ML-r2SCAN predicts that non-crystalline Ti0.89Zr0.11O0.839N0.774 (remark: a learned potential made the glass) has an ε(0) of 36.1.
ML-r2SCAN gives non-crystalline As10Ge2Se79Te9 (remark: a learned potential made the glass) an ε(0) of 11.2.